Approximate values from a learned model:

ML-r2SCAN+rVV10 with HSE06 band edges predicts that TiN(001) on top of LaAlO3(10−10) (rhombohedral perovskite type) has a Schottky barrier height for electrons of 0.9 eV.